Estimated by a model fitted to DFT

We ran ML-HSE06 on the O-on-Al substitution next to the V_Al defect in corundum (Al2O3) and found that its binding energy of the pair in charge state -4 is -0.32 eV. We ran estimated HSE06 on W on the Zr site beside Nb replacing a Zr atom in monoclinic ZrO2 and found that its binding energy when E_F lies at the host's own trapped hole's level is -0.14 eV.